* Hf9ZrTiN6O13 (P-1, no. 2), for T = 300 K: ML-DFT-r2SCAN phonon thermal conductivity of the isotopically pure crystal 6.2 W/(m K)